| compound | symmetry | theory | Drude plasma frequency [eV] |
|---|---|---|---|
| Sr3Nb2Si2 | #71 | ML-DFT-r2SCAN | 2.43 |
| HfRhZn2 | Pmmn | ML-DFT-r2SCAN | 4.22 |
| Tm6Mn23 | Fm-3m | ML-DFT-r2SCAN | 1.47 |
| manganese (Mn) | #63 | ML-DFT-r2SCAN | 3.60 |
| Y15Zr3SiRu18Pt9 | #65 | ML-DFT-r2SCAN | 3.46 |
| Nb2PtZn | #38 | ML-DFT-r2SCAN | 4.66 |
| Y4Al3Ga3SnAu2 | P4/nmm | ML-DFT-r2SCAN | 3.10 |
| Mg4Pd5Sn | #13 | ML-DFT-r2SCAN | 6.04 |
| SrAg2Sn2 | #12 | ML-DFT-r2SCAN | 5.09 |
| Ca2TlGe2Au | #157 | ML-DFT-r2SCAN | 1.74 |
| Ca2TiIr4Ge3 | #115 | ML-DFT-r2SCAN | 2.90 |
| CaZrPt2As2 | P63/mmc | ML-DFT-r2SCAN | 3.55 |